Estimated by a model fitted to DFT

1. Hf0.5Zr0.5O2 in hafnia's polar orthorhombic form, with Hf and Zr in alternate (001) planes, beryllium in place of one zirconium atom paired with a Te_O substitution: ML-estimated HSE06 binding energy (positive if they attract) (Be_Zr(0) + Te_O(+4) → Be_Zr–Te_O(+4)) 5.46 eV
2. α-Al2O3, O atom at an interstitial site beside Zn replacing an Al atom: ML-predicted HSE06 fixed-charge binding energy (q = -1) 0.25 eV
3. monoclinic HfO2, P in place of one O atom paired with Sc substituting for Hf: ML-HSE06 pair binding energy (P_O(-1) + Sc_Hf(-1) → P_O–Sc_Hf(-2)) -0.16 eV
4. 4H-SiC, complex of one Zn atom in place of a host C atom and substitutional B on the Si site at nearest-neighbour separation: ML-estimated HSE06 binding energy of the 0 complex 2.06 eV